Estimates, from a fitted model

# ML-estimated Debye temperature [kelvin]; ML-estimated Young's modulus E [GPa]; ML-estimated volume per atom [Å³]; ML-estimated thermal conductivity [W/(cm K)]
CaRuSi3, 416 143 17.24 0.12
CaNiAs, 308 100 19.38 0.17
LaPbRh, 199 83 23.5 0.052
ZrSiPd, 440 242 16.25 0.08
SrZn3Co2Sn3As8, 280 96 21.3 0.021
TbBiAg2, 171 68 22.9 0.19
Fd-3m SrDyFe4, 267 88 18.03 0.09
LaSi2Ir3, 376 270 16.57 0.23
Mg5As3, 344 71 23.1 0.042
C2GaTi3, 700 299 12.53 0.30
HfPS, 375 182 17.21 0.062
I4/m Sr2CuTe0.46W0.54O6, 389 149 12.47 0.022
DyGe2Pd2, 271 108 17.92 0.22
Ni0.98Cu0.02, 467 214 10.93 1.6
Pt0.9Sb0.1, 202 139 15.55 0.17
ZrMo3, 392 226 17.04 0.72
P-6m2 B(As2Rh3)2, 316 170 13.95 0.09
F-43m YCu4Ag, 288 116 15.12 0.33
La0.96Ho0.04Cu2, 195 48.2 20.6 0.22
Zn2S, 295 74 18.90 0.029
Ce2Re3Ga5, 237 141 18.25 0.048
Au0.99Pd0.01, 164 74 16.91 2.9
Sm1.7Tb0.3SO2, 374 155 17.52 0.049
SrGa0.84Al0.16Ge, 271 82 24.9 0.10
NiPb2, 166 67 21.4 0.25
IrAu3Cl6, 113 19.1 23.8 0.009
TbMo4P12, 542 237 15.66 0.063
TbGa0.98Hg0.02Pt, 224 101 19.43 0.13
SrTaTe2, 192 69 28.6 0.016
Co2Mo3C, 444 292 12.14 0.076
Cs4Nb5P4, 197 52 28.2 0.043
Mo0.9Ir0.1, 415 321 15.41 0.19